These notes report only estimates from a machine-learned model of what the named methods would give, not calculations or measurements. Some random noise has been added.

With estimated r2SCAN, the segregation energy per atom (most stable interface position minus a position inside the semiconductor) for the Zr interstitial at the boundary between Si(001) and a film of Nb (bcc) (remark: an idealized interface) is -1.81 eV.
For a single Ru interstitial at the Ge(001) face beneath a layer of VRh (relaxed from COD 1523175) (remark: an idealized interface), estimated r2SCAN gives the interfacial segregation energy (energy at the preferred interface site, taking the semiconductor interior as zero) as about -2.0 eV.
Next is an interstitial Cr atom at the boundary between SiGe(001) and a film of Na (remark: an idealized interface), where estimated r2SCAN puts the dopant segregation energy (best interface site relative to the semiconductor interior, negative if the interface is preferred) at -1.18 eV.
For the segregation energy (energy change on moving the dopant from inside the semiconductor to its most stable interface site) of W at an interstitial site at the Si(001) face beneath a layer of Er2Pt (remark: an idealized interface), estimated r2SCAN yields -2.1 eV.
The estimated r2SCAN number for the interfacial segregation energy (energy at the preferred interface site, taking the semiconductor interior as zero) of the NiSi2 (fluorite type)/Ge(001) interface with a single Li interstitial (remark: an idealized interface) is about -1.1 eV.
Estimated r2SCAN | the C49-TiSi2 (C49)/Ge(111) heterointerface hosting S substituting for Ge (remark: an idealized interface) | segregation energy per dopant atom | about -4.34 eV
Estimated segregation energy (minimum dopant energy over interface sites minus its energy within the semiconductor) for the Ag (fcc)/Ge(111) heterointerface hosting the Pd_i defect (remark: an idealized interface) (estimated r2SCAN): -1.1 eV.
